Estimates for ideal, clean interfaces

At the ML-predicted r2SCAN+rVV10 level, ilmenite-type calcium stannate (10-14) with a ZrRh3(110) overlayer (remark: this method failed a lab check: work of separation) shows a work of separation W_sep of 2.37 J m-2.